Formula	Space group	Theory	Estimated energy gap [eV]
C5H4BrCl2CuN	C2/c	ML-HSE06	2.93
O4SnTi	Cmmm	ML-HSE06	3.40